In place of calculations or measurements, all entries below give a machine-learned model's estimate of what the named method would yield. Some random noise has been added.

The entry for the F_Si substitutional defect directly beside a single Se atom replacing Ge in SiGe records the ML-HSE06 pair dissociation energy (energy needed to split the neutral pair into isolated neutral defects) as 2.1 eV.
Going by ML-HSE06, the defect binding energy (pair and separate parts all uncharged, positive means bound) for Ba at a site normally held by Si and substitutional Fe on the Si site side by side in Si should be 1.84 eV.
For a complex of Sn at a site normally held by Si and a substitutional Ag atom at nearest-neighbour separation in silicon (remark: all defects neutral), we find the ML-HSE06 defect-defect binding energy to be about 0.2 eV.
Our ML-HSE06 estimate of the association energy (energy released on pairing, with all species neutral) for the 1NN complex of an interstitial Zn atom with a single H interstitial in silicon is 1.4 eV.
ML-HSE06 puts the defect binding energy (pair and separate parts all uncharged, positive means bound) for Re substituting for Ge in the first coordination shell of the vanadium-on-Si substitution in SiGe at 2.3 eV.
Within ML-HSE06, the defect-pair binding energy (all species neutral, positive for attraction) for an interstitial Mn atom with Ta occupying one Ge site as its nearest neighbour in SiGe, ordered as zinc blende (the real alloy is random) comes to about 1.2 eV.
The ML-HSE06 value of the association energy (energy released on pairing, with all species neutral) for Ge with Pt at a site normally held by Ge sitting right next to As at a site normally held by Ge is about 1.6 eV.
Applied to Te substituting for Ge and an extra Na atom between lattice sites side by side in germanium, ML-HSE06 gives the pair binding energy (neutral charge states, negative if unbound) as 0.11 eV.
The ML-HSE06 prediction for the incremental binding energy (separate cluster and interstitial minus the combined complex, all neutral) of a dopant-vacancy complex of composition BiV in Si with an extra H atom between lattice sites attached is 2.4 eV.
The ML-HSE06 neutral-pair binding energy (positive when the pair is more stable than its separate neutral parts) for one Li atom in an interstitial position and H on the Ge sublattice side by side in SiGe is about 1.62 eV.
